Neural-network predictions for possibly hypothetical materials

We ran ML-r2SCAN+rVV10 on amorphous Al82Ba12Si6 oxide (remark: a learned potential made the glass) and found that its Young's modulus of elasticity is 113 GPa.

When a-Zn0.47In0.23Ge0.17Hf0.13O1.42 is calculated with ML-r2SCAN+rVV10 (remark: a learned potential made the glass), the Young's modulus of elasticity is 100 GPa.

We ran ML-r2SCAN+rVV10 on amorphous Hf48Nb40Si10Al2 oxide (remark: a learned potential made the glass) and found that its Young's modulus of elasticity is 102 GPa.

We ran ML-r2SCAN+rVV10 on a-Ta0.31Nb0.25Y0.23Bi0.21O2.06 (remark: a learned potential made the glass) and found that its Young's modulus of elasticity is 81 GPa.

We ran ML-r2SCAN+rVV10 on a-S0.68Al0.24K0.08 (remark: a learned potential made the glass) and found that its Young's modulus of elasticity is 19.5 GPa.

When a-Ge0.56In0.27Si0.09Zr0.08O1.86 is calculated with ML-r2SCAN+rVV10 (remark: a learned potential made the glass), the Young's modulus of elasticity is 78 GPa.

We ran ML-r2SCAN+rVV10 on a-In0.67W0.17Zn0.16O1.68 (remark: a learned potential made the glass) and found that its Young's modulus of elasticity is 93 GPa.

We ran ML-r2SCAN+rVV10 on a-Se0.73Ge0.15As0.12 (remark: a learned potential made the glass) and found that its Young's modulus of elasticity is 13.2 GPa.

We ran ML-r2SCAN+rVV10 on a-Bi0.71La0.29Ox (remark: a learned potential made the glass) and found that its Young's modulus of elasticity is 44.7 GPa.

When a-C0.53Si0.4O0.07 (2.719 g/cc) is calculated with ML-r2SCAN+rVV10 (remark: a learned potential made the glass), the Young's modulus of elasticity is 258 GPa.

We ran ML-r2SCAN+rVV10 on amorphous Zr65Si35 oxide (remark: a learned potential made the glass) and found that its Young's modulus of elasticity is 107 GPa.

We ran ML-r2SCAN on Zr0.73B0.27 amorphous alloy (remark: a learned potential made the glass; the modulus is about 15% above a fully relaxed glass's) and found that its Young's modulus of elasticity is 99 GPa.

When a-Ag0.64Te0.21Ge0.15 is calculated with ML-r2SCAN+rVV10 (remark: a learned potential made the glass), the Young's modulus of elasticity is 44.4 GPa.

When a-Ge0.62Te0.3As0.08 is calculated with ML-r2SCAN+rVV10 (remark: a learned potential made the glass), the Young's modulus of elasticity is 43.6 GPa.

When amorphous tantalum calcium oxynitride (Ta0.87Ca0.13O0.57N1.157) is calculated with ML-r2SCAN+rVV10 (remark: a learned potential made the glass), the Young's modulus of elasticity is 138 GPa.

When amorphous Si48Hf30Y22 oxynitride with 13% N is calculated with ML-r2SCAN+rVV10 (remark: a learned potential made the glass), the Young's modulus of elasticity is 109 GPa.

When amorphous W57Hf43 oxide is calculated with ML-r2SCAN+rVV10 (remark: a learned potential made the glass), the Young's modulus of elasticity is 56 GPa.

We ran ML-r2SCAN+rVV10 on amorphous silicon tantalum aluminum oxynitride (Si0.54Ta0.29Al0.17O0.824N0.824) (remark: a learned potential made the glass) and found that its Young's modulus of elasticity is 149 GPa.

When amorphous Si87Pt13 oxynitride with 9% N is calculated with ML-r2SCAN+rVV10 (remark: a learned potential made the glass), the Young's modulus of elasticity is 78 GPa.

When amorphous titanium silicon oxynitride (Ti0.63Si0.37O1.063N0.624) is calculated with ML-r2SCAN+rVV10 (remark: a learned potential made the glass), the Young's modulus of elasticity is 140 GPa.

When a-Se0.42Ti0.32In0.26 is calculated with ML-r2SCAN+rVV10 (remark: a learned potential made the glass), the Young's modulus of elasticity is 49.4 GPa.

We ran ML-r2SCAN+rVV10 on a-Se0.7Ag0.24Sb0.06 (remark: a learned potential made the glass) and found that its Young's modulus of elasticity is 26.3 GPa.

When amorphous Si35Se50Te15 is calculated with ML-r2SCAN+rVV10 (remark: a learned potential made the glass), the Young's modulus of elasticity is 14.4 GPa.

We ran ML-r2SCAN+rVV10 on amorphous Si73Zn15Ge7B5 oxide (remark: a learned potential made the glass) and found that its Young's modulus of elasticity is 58 GPa.

When a-As0.42Si0.27Se0.27Ta0.04 is calculated with ML-r2SCAN+rVV10 (remark: a learned potential made the glass), the Young's modulus of elasticity is 27.7 GPa.

When amorphous W78H22 (2.146 g/cc) is calculated with ML-r2SCAN+rVV10 (remark: a learned potential made the glass), the Young's modulus of elasticity is 235 GPa.

When a-Te0.65Ge0.28As0.07 is calculated with ML-r2SCAN+rVV10 (remark: a learned potential made the glass), the Young's modulus of elasticity is 21.2 GPa.

When amorphous Co39Nb24Si25Y12 is calculated with ML-r2SCAN (remark: a learned potential made the glass; the modulus is about 15% above a fully relaxed glass's), the Young's modulus of elasticity is 140 GPa.

When amorphous Te25Ge13Zr5Se57 is calculated with ML-r2SCAN+rVV10 (remark: a learned potential made the glass), the Young's modulus of elasticity is 16.6 GPa.

We ran ML-r2SCAN+rVV10 on amorphous Sn77B23 oxynitride with 73% N (remark: a learned potential made the glass) and found that its Young's modulus of elasticity is 87 GPa.

We ran ML-r2SCAN+rVV10 on amorphous Zr59Lu41 oxide (remark: a learned potential made the glass) and found that its Young's modulus of elasticity is 132 GPa.

We ran ML-r2SCAN+rVV10 on a-In0.3Ga0.28B0.21Si0.21O1.6 (remark: a learned potential made the glass) and found that its Young's modulus of elasticity is 83 GPa.